Predictions of a model fitted to DFT (not calculations):

ML-DFT-r2SCAN run on a-SiO2/a-HfO2 heterostructure with a ternary oxide interlayer of 75 cation% Nb and 25 cation% Po (remark: a learned potential made the glass; this method failed a lab check; the HfO2 is largely crystalline) finished: ΔVt = -0.645 V
ML-DFT-r2SCAN run on a-SiO2/a-HfO2 heterostructure with a ternary oxide interlayer of 75 cation% Mo and 25 cation% Ag (remark: a learned potential made the glass; this method failed a lab check; the HfO2 is largely crystalline) finished: ΔVt = -0.510 V
ML-DFT-r2SCAN run on amorphous SiO2/HfO2 interface with 3.6×10¹⁴ beryllium atoms per cm² added as an oxide layer (remark: a learned potential made the glass; this method failed a lab check; the HfO2 is largely crystalline) finished: ΔVt = 0.054 V
ML-DFT-r2SCAN run on amorphous SiO2/HfO2 interface with 10.9×10¹⁴ molybdenum atoms per cm² added as an oxide layer (remark: a learned potential made the glass; this method failed a lab check; the HfO2 is largely crystalline) finished: ΔVt = -0.245 V
ML-DFT-r2SCAN run on a-SiO2/a-HfO2 heterostructure with a ternary oxide interlayer of 75 cation% Sn and 25 cation% Ti (remark: a learned potential made the glass; this method failed a lab check; the HfO2 is largely crystalline) finished: ΔVt = -0.071 V
ML-DFT-r2SCAN run on a-SiO2/a-HfO2 heterostructure with a ternary oxide interlayer of 75 cation% Ta and 25 cation% Bi (remark: a learned potential made the glass; this method failed a lab check; the HfO2 is largely crystalline) finished: ΔVt = -0.369 V
ML-DFT-r2SCAN run on a-SiO2/a-HfO2 heterostructure with a ternary oxide interlayer of 75 cation% Na and 25 cation% Ge (remark: a learned potential made the glass; this method failed a lab check; the HfO2 is largely crystalline) finished: ΔVt = -1.225 V
ML-DFT-r2SCAN run on a-SiO2/a-HfO2 heterostructure with a ternary oxide interlayer of 75 cation% Ge and 25 cation% Tb (remark: a learned potential made the glass; this method failed a lab check; the HfO2 is largely crystalline) finished: ΔVt = -0.134 V
ML-DFT-r2SCAN run on amorphous SiO2/HfO2 with an oxide layer of 75% Th and 25% Mo (remark: a learned potential made the glass; this method failed a lab check; the HfO2 is largely crystalline) finished: ΔVt = -0.314 V
ML-DFT-r2SCAN run on a-SiO2/a-HfO2 heterostructure with a ternary oxide interlayer of 50 cation% P and 50 cation% Sr (remark: a learned potential made the glass; this method failed a lab check; the HfO2 is largely crystalline) finished: ΔVt = -0.692 V
ML-DFT-r2SCAN run on amorphous SiO2/HfO2 with an oxide layer of 50% Ca and 50% Th (remark: a learned potential made the glass; this method failed a lab check; the HfO2 is largely crystalline) finished: ΔVt = -0.644 V
ML-DFT-r2SCAN run on a-SiO2/a-HfO2 heterostructure with a ternary oxide interlayer of 50 cation% Be and 50 cation% Pr (remark: a learned potential made the glass; this method failed a lab check; the HfO2 is largely crystalline) finished: ΔVt = -0.331 V
ML-DFT-r2SCAN run on a-SiO2/a-HfO2 heterostructure with a ternary oxide interlayer of 75 cation% Be and 25 cation% Mg (remark: a learned potential made the glass; this method failed a lab check; the HfO2 is largely crystalline) finished: ΔVt = -0.029 V
ML-DFT-r2SCAN run on amorphous SiO2/HfO2 with an oxide layer of 75% In and 25% Sr (remark: a learned potential made the glass; this method failed a lab check; the HfO2 is largely crystalline) finished: ΔVt = -0.513 V
ML-DFT-r2SCAN run on amorphous SiO2/HfO2 with an oxide layer of 75% Ti and 25% Zr (remark: a learned potential made the glass; this method failed a lab check; the HfO2 is largely crystalline) finished: ΔVt = -0.066 V
ML-DFT-r2SCAN run on a-SiO2/a-HfO2 heterostructure with a ternary oxide interlayer of 75 cation% Po and 25 cation% Be (remark: a learned potential made the glass; this method failed a lab check; the HfO2 is largely crystalline) finished: ΔVt = -0.777 V
ML-DFT-r2SCAN run on amorphous SiO2/HfO2 with an oxide layer of 50% Mg and 50% Ra (remark: a learned potential made the glass; this method failed a lab check; the HfO2 is largely crystalline) finished: ΔVt = -0.795 V
ML-DFT-r2SCAN run on a-SiO2/a-HfO2 heterostructure with a ternary oxide interlayer of 50 cation% Mg and 50 cation% P (remark: a learned potential made the glass; this method failed a lab check; the HfO2 is largely crystalline) finished: ΔVt = -0.319 V
ML-DFT-r2SCAN run on a-SiO2/a-HfO2 heterostructure with a ternary oxide interlayer of 75 cation% Mg and 25 cation% Mo (remark: a learned potential made the glass; this method failed a lab check; the HfO2 is largely crystalline) finished: ΔVt = -0.279 V
ML-DFT-r2SCAN run on a-SiO2/a-HfO2 heterostructure with a ternary oxide interlayer of 75 cation% Dy and 25 cation% Mo (remark: a learned potential made the glass; this method failed a lab check; the HfO2 is largely crystalline) finished: ΔVt = -0.290 V
ML-DFT-r2SCAN run on amorphous SiO2/HfO2 with an oxide layer of 75% Lu and 25% Mo (remark: a learned potential made the glass; this method failed a lab check; the HfO2 is largely crystalline) finished: ΔVt = -0.153 V
ML-DFT-r2SCAN run on a-SiO2/a-HfO2 heterostructure with a ternary oxide interlayer of 75 cation% Sr and 25 cation% Be (remark: a learned potential made the glass; this method failed a lab check; the HfO2 is largely crystalline) finished: ΔVt = -0.956 V
ML-DFT-r2SCAN run on amorphous SiO2/HfO2 with an oxide layer of 75% W and 25% Y (remark: a learned potential made the glass; this method failed a lab check; the HfO2 is largely crystalline) finished: ΔVt = -0.220 V
ML-DFT-r2SCAN run on amorphous SiO2/HfO2 interface with 10.9×10¹⁴ bismuth atoms per cm² added as an oxide layer (remark: a learned potential made the glass; this method failed a lab check; the HfO2 is largely crystalline) finished: ΔVt = -0.719 V
ML-DFT-r2SCAN run on a-SiO2/a-HfO2 heterostructure with a ternary oxide interlayer of 75 cation% Al and 25 cation% Mg (remark: a learned potential made the glass; this method failed a lab check; the HfO2 is largely crystalline) finished: ΔVt = 0.013 V
ML-DFT-r2SCAN run on a-SiO2/a-HfO2 heterostructure with a ternary oxide interlayer of 50 cation% Bi and 50 cation% Te (remark: a learned potential made the glass; this method failed a lab check; the HfO2 is largely crystalline) finished: ΔVt = -0.719 V
ML-DFT-r2SCAN run on a-SiO2/a-HfO2 heterostructure with a ternary oxide interlayer of 75 cation% W and 25 cation% Gd (remark: a learned potential made the glass; this method failed a lab check; the HfO2 is largely crystalline) finished: ΔVt = -0.224 V
ML-DFT-r2SCAN run on amorphous SiO2/HfO2 with an oxide layer of 50% Sr and 50% Zr, at 10.9×10¹⁴ cations/cm² (remark: a learned potential made the glass; this method failed a lab check; the HfO2 is largely crystalline) finished: ΔVt = -0.695 V
ML-DFT-r2SCAN run on amorphous SiO2/HfO2 with an oxide layer of 50% Dy and 50% Ta, at 10.9×10¹⁴ cations/cm² (remark: a learned potential made the glass; this method failed a lab check; the HfO2 is largely crystalline) finished: ΔVt = -0.175 V
ML-DFT-r2SCAN run on a-SiO2/a-HfO2 heterostructure with a ternary oxide interlayer of 50 cation% Ba and 50 cation% Ta (remark: a learned potential made the glass; this method failed a lab check; the HfO2 is largely crystalline) finished: ΔVt = -0.784 V
ML-DFT-r2SCAN run on a-SiO2/a-HfO2 heterostructure with a ternary oxide interlayer of 75 cation% Rb and 25 cation% Pa (remark: a learned potential made the glass; this method failed a lab check; the HfO2 is largely crystalline) finished: ΔVt = -1.516 V
ML-DFT-r2SCAN run on a-SiO2/BeO_x/a-HfO2 (remark: a learned potential made the glass; this method failed a lab check; the HfO2 is largely crystalline) finished: ΔVt = 0.054 V